Approximate values: calculated results with some random noise added.

Modelling SnSe2 on SnS2 with approximate r²SCAN+rVV10 with HSE06 band edges, one finds that the conduction band step from SnS2 to SnSe2 is about 0.02 eV.
In the case of the Cl_O–Zn_Ga complex in β-gallia, the trap depth E_c − E_t (2+/+) from approximate HSE06 is 4.09 eV.
Within approximate dielectric-dependent hybrid with spin–orbit coupling, the valence band step from LaAl0.25Sc0.75O3 to LaGaO3 for the LaGaO3/LaAl0.25Sc0.75O3 heterojunction, pseudomorphic on LaGaO3(001) comes to about -0.21 eV.
Our approximate HSE06 estimate of the migration energy (E_m) for three-dimensional transport for gold diffusing interstitially in scandium(III) oxide (Ia-3, bixbyite, -1 charge state) (remark: In r2SCAN a form with the displaced host atom further from the guest, or the host further rearranged, lies up to 0.8 eV below the lowest compact form) is 1.34 eV.
The entry for Fe substituting for Al or Ga at the AlN/GaN(0001) interface (2.85×10¹⁴ per cm²) records the approximate r2SCAN impurity transfer energy from bulk GaN to bulk AlN as -0.17 eV.
Method: approximate HSE06; property: pair binding energy (neutral pair from neutral constituents, isolated defects minus complex); structure: Ge on Si's site next to Hf on Si's site in alpha-quartz SiO2 (P3221); value: about 0.1 eV.
In this work, the site energy inside Si0.5Ge0.5 with respect to that inside Si for an interfacial C_Ge or C_Si defect in the Si0.5Ge0.5/Si(110) heterostructure (1.19×10¹⁴ per cm²) (remark: the alloy is an ordered stand-in) at the approximate HSE06 level is about 0.01 eV.
We report the approximate HSE06 pair binding energy (Fermi level at the host's own trapped hole's level, isolated defects minus complex) for the Sc_Zr–H_i complex in monoclinic zirconium oxide (P2_1/c) (remark: the host may rearrange around Sc_Zr(+1)) as -0.02 eV.
The p-type barrier height for a film of MgAg(100) on Cu3TaTe4(100) (remark: this method failed a lab check: a barrier's change between two metals on one substrate), according to approximate r²SCAN+rVV10 with HSE06 band edges, is 1.2 eV.
At the approximate HSE06 level, the pair binding energy (neutral pair from neutral constituents, isolated defects minus complex) for the P_Si–Sb_Si complex in zinc-blende SiGe (F-43m, an ordered alloy) (remark: P_Si(+1) can rearrange into a lower defect) is -0.10 eV.
We report the approximate HSE06 with spin–orbit coupling conduction band step from GaAs to AlAs for the GaAs/AlAs heterojunction, pseudomorphic on AlP0.6875Sb0.3125(001) as -0.25 eV.
With exchange and correlation described by approximate HSE06, the E_seg (relative to bulk Si0.75Ge0.25) for an interfacial N_Ge or N_Si defect in the Si0.75Ge0.25/Si(110) heterostructure (1.19×10¹⁴ per cm²) (remark: another sort of site lies lower; the alloy is an ordered stand-in) is 0.01 eV.
Turning to Ni alloyed with Re (T = 450 K), the approximate r2SCAN free energy change per solute atom on segregation from the bulk to grain boundaries amounts to -0.17 eV.
